{"formula": "Cs3TmS3", "sg": "C2/m", "xc": "ML-r2SCAN+rVV10", "mean electron mass [m_e]": 0.6}
{"formula": "TiSiOF6", "sg": "P-1", "xc": "ML-r2SCAN+rVV10", "mean electron mass [m_e]": 26}